Surrogate-model predictions

Calculations on a Sn atom occupying a W lattice site paired with interstitial H in 2H-WSe2 in P6_3/mmc, #194 with surrogate HSE06 (remark: shallow levels aren't counted) yield an ε(0/−) − E_v of 0.19 eV. Calculations on interstitial H paired with interstitial O in wurtzite AlN in P6_3mc, #186 with ML-estimated HSE06 yield an association energy for (H_i-O_i)^{-} formed from H_i^{+} + O_i^{2-} (positive means attraction) of 2.41 eV. Calculations on an As atom occupying an O lattice site paired with a La atom occupying a Ga lattice site in beta-Ga2O3 in C2/m, #12 with ML-estimated HSE06 yield an association energy for (As_O-La_Ga)^{5+} formed from As_O^{5+} + La_Ga^{0} (positive means attraction) of 0.52 eV. With ML-estimated HSE06, we obtain for O on Si's site next to Pd on Si's site in diamond cubic Si in Fd-3m an association energy for n-type limit, E_F = E_c (positive means attraction) of 1.88 eV. With ML-predicted HSE06, we obtain for P on O's site next to interstitial N in rutile SnO2 in P42/mnm an association energy for (P_O-N_i)^{2+} formed from P_O^{+} + N_i^{+} (positive means attraction) of 1.86 eV. Calculations on Al on Si's site next to Ga on Ge's site in zinc-blende SiGe in F-43m (an ordered alloy) with ML-HSE06 (remark: shallow levels aren't counted) yield an ε(0/−) − E_v of 0.14 eV. With surrogate HSE06, we obtain for a La atom occupying a Ge lattice site paired with interstitial C in α-quartz GeO2 in P3_121, #152 an association energy for (La_Ge-C_i)^{2+} formed from La_Ge^{0} + C_i^{2+} (positive means attraction) of 1.34 eV. With ML-r2SCAN, we obtain for Cr migration by the interstitial mechanism in HfZrO4 in Pc (ordered ferroelectric, charge +3) a migration barrier of 2.63 eV. With estimated HSE06, we obtain for B on C's site next to Se on C's site in C in Fd-3m (remark: shallow levels aren't counted) an E_c − ε(+/0) of 1.49 eV. With ML-predicted HSE06, we obtain for Lu on Hf's site next to interstitial N in monoclinic HfO2 in P21/c (remark: shallow levels aren't counted) an ε(+/0) − E_v of 2.24 eV. Calculations on a Li atom occupying an Al lattice site paired with a Te atom occupying an O lattice site in alpha-Al2O3 with ML-HSE06 yield an association energy for (Li_Al-Te_O)^{5+} formed from Li_Al^{+} + Te_O^{4+} (positive means attraction) of 5.07 eV. With ML-estimated HSE06, we obtain for an Ag atom occupying a C lattice site paired with a Cl atom occupying a Si lattice site in β-SiC (remark: shallow levels aren't counted) an ε(2+/+) − E_v of 0.7 eV. With ML-predicted r2SCAN, we obtain for diffusion of the Cu_C-Va_C complex in rock-salt TaC a migration barrier of 3.99 eV. With ML-predicted HSE06, we obtain for Si on In's site next to Te on O's site in bixbyite In2O3 in Ia-3 an association energy for n-type limit, E_F = E_c (positive means attraction) of 0.92 eV. Calculations on an As atom occupying a La lattice site paired with a Hf atom occupying a La lattice site in A-La2O3 with estimated HSE06 (remark: shallow levels aren't counted) yield an ε(3+/+) − E_v of 2.54 eV. With estimated HSE06, we obtain for B on Si's site next to interstitial K in β-Si3N4 in P63/m an association energy for (B_Si-K_i)^{+} formed from B_Si^{0} + K_i^{+} (positive means attraction) of 0.61 eV. With estimated HSE06, we obtain for a Zn atom occupying a Ce lattice site paired with a vacant O site in ceria (CeO2) an association energy for neutral pair from neutral constituents (positive means attraction) of 5.09 eV. With ML-estimated r2SCAN, we obtain for S interstitial migration in zinc-blende GaSb (neutral) a migration barrier of 0.86 eV. With ML-r2SCAN, we obtain for diffusion of the P_Pt-Va_Pt complex in fcc Pt a migration barrier of 0.63 eV. With estimated r2SCAN, we obtain for diffusion of the S_N-Va_N complex in orthorhombic Si2N2O (+4 charge state) a migration barrier of 3.39 eV. With surrogate HSE06, we obtain for a Mn atom occupying a Ga lattice site paired with a Mn atom occupying a Ga lattice site in hexagonal GaN (remark: shallow levels aren't counted) an E_c − ε(+/0) of 2.35 eV. Calculations on an I atom occupying an O lattice site paired with a Sb atom occupying a Ga lattice site in InGaZnO4 in P2/m, #10 (an ordered alloy) with ML-estimated HSE06 yield an association energy for neutral pair from neutral constituents (positive means attraction) of -0.8 eV. With surrogate HSE06, we obtain for vanadium interstitial migration in zinc-blende CdTe (+3 charge state) a migration barrier of 1.18 eV. Calculations on diffusion of the Ti_Zn-Va_Zn complex in zinc-blende ZnSe (neutral) with ML-predicted r2SCAN yield a migration barrier of 1.55 eV.